formula  symmetry  functional  bulk elastic modulus [GPa]
Y$_4$HfCu$_4$Mo$_3$O$_{16}$  P2$_1$/c, #14  ML-r²SCAN+U  178